Surrogate-model predictions

1. amorphous ZnO-MgO-SnO2 (26 mol% MgO and 8 mol% SnO2, balance ZnO): ML-r2SCAN+rVV10 (remark: a learned potential made the glass) formation energy per atom -1.89 eV atom⁻¹